Estimates, from a fitted model

For each compound: ML-estimated formation energy [eV/atom]; ML-estimated melting point [kelvins]; ML-estimated shear modulus [GPa]; ML-estimated Vickers hardness [GPa]
Sc0.99Y0.01H1.88 (scandium yttrium hydride) [Fm-3m] = -0.72 1472 65 4.7
PH4Br4N = -0.44 343 5.1 0.72
Mo3N (molybdenum nitride) = -0.23 2007 110 11
Sn-Bi compound Sn3Bi4 = -0.05 496 15 1.0
MnSnAg2S4 (manganese tin silver sulfide) = -0.51 1134 16 1.7
Sr3N2 = -0.70 1527 27 3.4
CdSeO4 (cadmium selenate) [Pmn21] = -1.09 1034 27 2.5
Hf-Y compound Hf2Y = -0.07 1987 38 1.7